Q: What does ML-r2SCAN+rVV10 give for melt-quenched amorphous Ta2O5-doped Ga2O3 (19 mol% Ta2O5) (remark: a learned potential made the glass)?
A: The ΔE$_{f}$ is -2.25 eV/atom.

Task: estimate the ML-r2SCAN+rVV10 result for amorphous Al52Mg27N21 oxide (remark: a learned potential made the glass).
Answer: ΔE$_{f}$ -2.83 eV/atom

Task: estimate the ML-r2SCAN+rVV10 result for non-crystalline Sr$_{0.54}$Sn$_{0.46}$O$_{1.46}$ (remark: a learned potential made the glass).
Answer: ΔE$_{f}$ -2.43 eV/atom

Q: What does ML-r2SCAN+rVV10 give for amorphous B44Zn36Sn17Hf3 oxide (remark: a learned potential made the glass)?
A: The ΔE$_{f}$ is -2.13 eV/atom.

Task: estimate the ML-r2SCAN+rVV10 result for non-crystalline Hf$_{0.43}$Y$_{0.21}$N$_{0.21}$C$_{0.15}$ (2.537 g/cm3) (remark: a learned potential made the glass).
Answer: ΔE$_{f}$ -0.80 eV/atom

Q: What does ML-r2SCAN+rVV10 give for amorphous Ir33Sr31Al29Zn7 oxynitride with 38% N (remark: a learned potential made the glass)?
A: The ΔE$_{f}$ is -2.06 eV/atom.

Q: What does ML-r2SCAN+rVV10 give for amorphous Hf54La37Ta9 oxide (remark: a learned potential made the glass)?
A: The ΔE$_{f}$ is -3.71 eV/atom.

Task: estimate the ML-r2SCAN+rVV10 result for non-crystalline Mg$_{0.51}$Ge$_{0.49}$O$_{1.49}$ (remark: a learned potential made the glass).
Answer: ΔE$_{f}$ -2.29 eV/atom